ML-r2SCAN+rVV10 gives 1L-Bi2Te3 in contact with V(110) an unrelaxed work of separation W_sep of 3.85 J m-2.
ML-r2SCAN+rVV10 gives 1L-PdSe2 in contact with Ru(10-10) an unrelaxed work of separation W_sep of 4.60 J m-2.
ML-r2SCAN+rVV10 predicts that 1L-antimonene in contact with Pt3Sn(111) has an unrelaxed work of separation W_sep of 1.66 J m-2.
ML-r2SCAN+rVV10 predicts that monolayer PdS2 on Re(10-10) has an unrelaxed work of separation W_sep of 5.27 J m-2.
ML-r2SCAN+rVV10 predicts that 1L-TiS3 in contact with PtTe has an unrelaxed work of separation W_sep of 0.34 J m-2.
ML-r2SCAN+rVV10 gives 1L-α-In2Se3 (octahedral In down) in contact with Au(110) an unrelaxed work of separation W_sep of 0.87 J m-2.
ML-r2SCAN+rVV10 gives 1L-PtTe2 in contact with Sn(100) an unrelaxed work of separation W_sep of 0.53 J m-2.
ML-r2SCAN+rVV10 predicts that monolayer BiOCl on Ni(100) has an unrelaxed work of separation W_sep of 0.72 J m-2.
ML-r2SCAN+rVV10 gives 1L-ZrS3 in contact with Cu(110) an unrelaxed work of separation W_sep of 1.98 J m-2.
ML-r2SCAN+rVV10 predicts that monolayer ZrSe2 on Td-WTe2 has an unrelaxed work of separation W_sep of 0.27 J m-2.
ML-r2SCAN+rVV10 predicts that 1L-BiOCl in contact with Ir(110) has an unrelaxed work of separation W_sep of 0.78 J m-2.
ML-r2SCAN+rVV10 predicts that monolayer ZrNCl on Zn(0001) has an unrelaxed work of separation W_sep of 0.31 J m-2.